1. Se₄SiTh (I4₁/acd), (101) face: ML-r2SCAN meta-GGA ionization potential 5.94 eV
2. CrCuO₆Pt (C2/c): ML-DFT (PBEsol) resistivity at 300 K 96 μΩ cm
3. SbTe₃Th₂ (P3̄m1): ML-r2SCAN meta-GGA estimated band gap 0.00 eV
4. amorphous Ta69Ba17Al14 oxynitride with 19% N: ML-r2SCAN meta-GGA (remark: a learned potential made the glass) static dielectric constant 17.7
5. CaH₅Rb₃ (I4/mcm): ML-r2SCAN meta-GGA shear modulus 10.2 GPa
6. Cu2Pt2Au3 (C2/m): ML-r2SCAN meta-GGA plasma frequency 5.60 eV
7. AsInO₆Sn (P3̄1c): ML-r2SCAN+rVV10 energy of formation -1.72 eV per atom
8. carbon (P6₃/mmc), dilute-limit Cu incorporation: ML-r2SCAN+rVV10 heat of solution from its element 6.87 eV
9. MoO₂ (101) (P4₂/mnm)/CsS (010) (Immm) interface: ML-r2SCAN+rVV10 with HSE06 band edges (remark: this method failed a lab check) electron barrier 1.43 eV
10. As₂Li₂NiRb₄Se₄Sr (Pc): ML-GW (G0W0 from HSE06) estimated band gap 1.87 eV
11. BiLiO₂ (Iba2): ML-HSE06 hybrid DFT electronic permittivity 4.65
12. B₂F₈Ra (Ama2): ML-r2SCAN and HSE06 electronic permittivity 1.90
13. interface of YInO₃ with Ba₀.₅Ca₀.₅TiO₃ on a (001) Ba₀.₅Sr₀.₅TiO₃ substrate: an ML model of a dielectric-dependent hybrid with spin–orbit coupling (remark: this method failed a lab check) hole barrier from the first layer into the second -0.06 eV
14. Na3PO4 (P63): ML-DD-RSH-CAM with spin-orbit coupling estimated band gap 9.26 eV
15. Nb4Cr6Si5C5 (P2/m): ML-r2SCAN meta-GGA estimated band gap 0.00 eV
16. As₃MnNi (Cmcm): ML-r2SCAN meta-GGA plasma frequency 3.25 eV
17. C₇Ca₆MgO₂₁ (R3̄), V_O: ML-DD-RSH-CAM (remark: further charges may be stable) transition level above valence band (+1/0) 4.78 eV
18. CaCdSe₄Zn₂ (I4̄2m), (110) face, from the bulk band edges: ML-HSE06 hybrid DFT ionization potential 6.15 eV
19. NbReSc (P4/nmm), (100) face: ML-r2SCAN meta-GGA adsorption energy of H by r2SCAN -1.19 eV
20. Ba₂HfO₆Si (P6̄2m), (202̄1) face: ML-r2SCAN meta-GGA adsorption energy of H2O by r2SCAN -1.19 eV
21. Cd₃Te₄Zn (I4̄2m), Co_Cd: an ML model of the study of a defect (r2SCAN+rVV10, against HSE06's band edges) (remark: further charges may be stable) defect's formation energy in mid-gap, under the growth that favours it 0.41 eV
22. interface of KNbO₃ with BaSnO₃ on a (001) Ba₀.₅Pb₀.₅Sn₀.₅Ti₀.₅O₃ substrate: an ML model of a dielectric-dependent hybrid with spin–orbit coupling (remark: this method failed a lab check) electron barrier from the first layer into the second -0.06 eV
23. YNi₂ (110) (Fd3̄m)/Sc₂O₃ (110) (Ia3̄) interface: ML-r2SCAN+rVV10 with HSE06 band edges (remark: this method failed a lab check) electron barrier 1.30 eV
24. Sr2H3B5O11 (C2): ML-r2SCAN meta-GGA mean electron mass 0.58 electron masses